Estimates, from a fitted model

Reminder to self: ML-estimated band gap of SrHgGe₂As₄ = 1.07 electron-volts.
Figure 3. Structure of Ge₂Bi₂Te₂Se₃, whose ML-estimated band gap is 0.35 eV.